Approximate values from a learned model for known or invented materials (not simulated directly).

ML-RPBE run on CaTa₂InCo₄ [Fm3̄m], (110) face finished: adsorption energy of atomic nitrogen at the GGA-RPBE level = -1.70 eV
ML-r²SCAN with HSE06 band edges run on WB₂ contact on InGaP₂(001) (remark: this method failed a lab check) finished: n-SBH = 0.72 eV
ML-DFT (r2SCAN) run on Au [I4/mmm], dilute Si solute finished: enthalpy of solution from the pure element = 0.97 eV
ML-DFT (r2SCAN) run on Ti₃Mn₃GaGe₄W [C2], (110) face finished: γ_surf = 1.64 J m⁻²